Machine-learning estimates for possibly hypothetical materials:

ML-r²SCAN+rVV10 run on thallium (0001)–1L-GaS interface finished: unrelaxed work of separation = 0.32 J/m²